Machine-learning estimates, not calculations

ML-predicted r2SCAN+rVV10 gives a film of CaF$_{2}$(110) on KTaO$_{3}$(100) a work of separation of 0.79 J/m².
ML-predicted r2SCAN+rVV10 predicts that the MgB$_{2}$(10−11) (aluminium diboride structure)/Ir(001) interface (remark: this method has passed no lab check, and failed one on pairs that react) has a work of separation of 4.56 J/m².
ML-predicted r2SCAN+rVV10 predicts that I41md NbAs(001) on C2/m In2Ge2O7(010) (remark: this method failed a lab check: work of separation) has a work of separation of 2.94 J/m².
ML-predicted r2SCAN+rVV10 predicts that a film of WB$_{2}$(0001) on TiC(100) has a work of separation of 4.69 J/m².
ML-predicted r2SCAN+rVV10 predicts that a film of YH$_{2}$(110) on Nb$_{3}$Ge(110) has a work of separation of 2.6 J/m².
ML-predicted r2SCAN+rVV10 gives Al(001) on BaWO4(001) (scheelite structure) (remark: this method failed a lab check: a work of adhesion's change between two substrates) a work of separation of 0.64 J/m².
ML-predicted r2SCAN+rVV10 gives Fm-3m LaSb(100) on Im-3m Li(110) a work of separation of 1.06 J/m².
ML-predicted r2SCAN+rVV10 gives a film of Ge(110) on KMgH$_{3}$(110) a work of separation of 1.35 J/m².
ML-predicted r2SCAN+rVV10 gives Fm-3m Ir2P(100) on I-4 ZnAl2Se4(100) (remark: this method failed a lab check: work of separation) a work of separation of 1.71 J/m².
ML-predicted r2SCAN+rVV10 predicts that a film of CaIn$_{2}$P$_{2}$(10-10) on cubic CdS(110) has a work of separation of 0.77 J/m².
ML-predicted r2SCAN+rVV10 gives a film of NiAl(110) on MnTe(0001) (remark: this method failed a lab check: work of separation) a work of separation of 0.98 J/m².
ML-predicted r2SCAN+rVV10 predicts that a film of HgIn(10-14) on CrN(100) (remark: this method failed a lab check: work of separation) has a work of separation of 0.94 J/m².
ML-predicted r2SCAN+rVV10 gives a film of Al(100) on CsCl(110) (remark: this method failed a lab check: work of separation) a work of separation of 0.29 J/m².
ML-predicted r2SCAN+rVV10 predicts that P6/mmm CoSn(10-10) on P-4m2 InGaP2(001) [zincblende (100)] (remark: this method failed a lab check: work of separation) has a work of separation of 1.82 J/m².
ML-predicted r2SCAN+rVV10 predicts that a film of CoF$_{2}$(100) on AlF$_{3}$(01-12) has a work of separation of 1.45 J/m².
ML-predicted r2SCAN+rVV10 predicts that a film of ZrSe$_{3}$(001) on KPrO$_{2}$(10-14) has a work of separation of 0.58 J/m².